Surrogate-model predictions.

When the (011) CoCrTa2O8 surface (space group Imm2, #44) is calculated with ML-r2SCAN meta-GGA, the surface energy is 1.2 J/m².
When MoSSe monolayer (Se side down) contacted by Ti2CCl2 is calculated with ML-r²SCAN+rVV10, the unrelaxed work of separation is 0.3 J/m².
When non-crystalline Co86Nb11P3 is calculated with ML-r2SCAN meta-GGA (remark: a learned potential made the glass; the modulus is about 15% above a fully relaxed glass's), the Young's modulus is 160 GPa.
We ran ML-r2SCAN meta-GGA on Cu3Zn(OH)6F2 (space group R-3m, #166) (300 K) and found that its isotopically pure lattice thermal conductivity is 6 W/(m K).
When SnBi2Te (space group P4/nmm, #129) is calculated with ML-HSE06 hybrid DFT, the predicted band gap is 0.0 eV.
When Sr2GaGe (space group Amm2, #38) is calculated with ML-r²SCAN, quasi-harmonic to first order, the mean linear thermal expansion at 300 K by r2SCAN is 16 10⁻⁶/K.
We ran ML-r2SCAN meta-GGA on the (110) Al3Pd4In surface (space group Pmma, #51) and found that its surface energy is 1.2 J/m².
We ran ML-r2SCAN meta-GGA on Ce14Zr2Sc9N3 (space group Pm) and found that its resistivity at 300 K is 201 μΩ cm.
We ran ML-r²SCAN+rVV10 with HSE06 band edges on a Re(0001) coating on KCl(110) (rock salt type) and found that its electron barrier is 2.5 eV.
We ran ML-r2SCAN meta-GGA on YSc3Si3BAu4 (space group Fmm2, #42) and found that its bulk modulus is 119 GPa.
When Cr2GaNi2Pt6W4 (space group I4mm) is calculated with ML-r2SCAN meta-GGA, the bulk modulus is 251 GPa.
We ran ML-r2SCAN meta-GGA on Sr2Mn3GaRh3S11 (space group Cc, #9) (remark: without LO-TO splitting) and found that its top optical phonon is 389 cm⁻¹.
When Sr2CaBr6 (space group P42/mnm, #136) is calculated with ML-r²SCAN+rVV10, the mean electron mass is 0.4 electron masses.
We ran ML-r2SCAN meta-GGA on Tl3V5O14 (space group P31m) (remark: without LO-TO splitting) and found that its top optical phonon is 1009 cm⁻¹.
We ran ML-r²SCAN with HSE06 band edges on Ti on the Ga site (TiGa) in Ga4TiO8 (space group C2/m, #12) (remark: further charges may be stable) and found that its transition level above valence band (+1/0) is 3.6 eV.
We ran ML-r²SCAN with HSE06's shift on Ge40Ga34Te26 glass (remark: a learned potential made the glass; this method failed a lab check) and found that its predicted Tauc gap is 0.7 eV.
We ran ML-r2SCAN meta-GGA on Mg0.5Si0.5O0.77N0.49 glass (remark: a learned potential made the glass) and found that its formation energy is -2.2 eV/atom.
We ran ML-HSE06, on the structure from r²SCAN on SrCdHf2O6 (space group P42/nmc) and found that its electronic permittivity is 4.1.
When Fm-3m SnTe(100) deposited on Pbam PbZrO3(001) is calculated with ML-r²SCAN+rVV10 with HSE06 band edges, the valence offset (film less substrate) is 2.9 eV.
When Sn on the Bi site (SnBi) in Bi4As2Se3 (space group P-3m1, #164) is calculated with an ML model of the study of a defect (r²SCAN+rVV10, against HSE06's band edges) (remark: further charges may be stable), the defect's formation energy in mid-gap, under the growth that favours it is 0.3 eV.
We ran ML-r2SCAN meta-GGA on the (100) Pd2In11Zn7 surface (space group Pmmm, #47) and found that its work function is 4.2 eV.
When N on the P site (NP) in K2AuP (space group Cmcm, #63) (in the growth regime where the defect forms most readily) is calculated with ML-r²SCAN+rVV10 with HSE06 band edges (remark: further charges may be stable), the formation energy with Fermi level in mid gap is 2.0 eV.
When the junction between Ge and In0.0625Al0.0625Ga0.875As, strained to Si0.5Ge0.5 (001) is calculated with ML-HSE06 + SOC (remark: this method failed a lab check), the electron barrier from the first layer into the second is -0.1 eV.
When Se81Te11Ge8 glass is calculated with ML-r²SCAN with HSE06's shift (remark: a learned potential made the glass; this method failed a lab check), the predicted Tauc gap is 1.3 eV.
When Ag8MgZn15La8O32 (space group I-4, #82) is calculated with ML-r²SCANh, the predicted band gap is 2.0 eV.
When Mg2Zr2Cu2Ge5 (space group P4mm) is calculated with ML-r2SCAN meta-GGA, the predicted band gap is 0.0 eV.
When Pnma SrZrO3(010) covered by I4/mmm Gd2BiO2(001), fit 2 is calculated with ML-r²SCAN+rVV10 (remark: this method failed a lab check), the work of separation is 1.8 J/m².
We ran ML-HSE06 hybrid DFT on Sr3O2(SO4) (space group P21/c, #14) and found that its predicted band gap is 5.3 eV.
When In on the Cu site (InCu) in SrCuSeF (space group P4/nmm, #129) (in the growth regime where the defect forms most readily) is calculated with ML-r²SCAN with HSE06 band edges (remark: further charges may be stable), the formation energy with Fermi level in mid gap is 3.0 eV.
We ran ML-r2SCAN meta-GGA on Mo15Se19 (space group P63/m) and found that its bulk modulus is 37 GPa.
We ran ML-r²SCAN+U on Mg6Ni4Pt5O20 (space group R-3c, #167) and found that its shear modulus is 71 GPa.
When SiO2-doped GeO2 glass (17 mol% SiO2) is calculated with ML-r2SCAN meta-GGA (remark: a learned potential made the glass), the static dielectric constant is 5.2.